Estimates from a network trained on simulations for known or invented materials:

According to ML-DFT (r2SCAN), triclinic Pb2Rh3SrF18 [P-1, #2] has a phonon contribution to the Helmholtz free energy (T = 200 K) of 30.1 meV/atom.

At the ML-DFT (r2SCAN) level, monoclinic HfAc2O5 [P21/c, #14] shows a phonon contribution to the Helmholtz free energy (T = 200 K) of 35.6 meV/atom.

According to ML-DFT (r2SCAN), monoclinic Nb2O3I4 [C2/c, #15] has a phonon contribution to the Helmholtz free energy (T = 200 K) of 14.2 meV/atom.

According to ML-DFT (r2SCAN), GaCr3S6 [I41/amd] has a phonon contribution to the Helmholtz free energy (T = 200 K) of 33.6 meV/atom.

According to ML-r2SCAN+U, Ni2TiO4 [Fd-3m] has a phonon contribution to the Helmholtz free energy (T = 200 K) of 60.9 meV/atom.

At the ML-DFT (r2SCAN) level, orthorhombic SmS2H [P212121, #19] shows a phonon contribution to the Helmholtz free energy (T = 200 K) of 60.7 meV/atom.

According to ML-r2SCAN+U, SrNi2(PO4)2 [P-1] has a phonon contribution to the Helmholtz free energy (T = 200 K) of 75.1 meV/atom.

According to ML-r2SCAN+U, monoclinic Fe3Sc2YBa6O18 [Cm, #8] has a phonon contribution to the Helmholtz free energy (T = 200 K) of 41.7 meV/atom.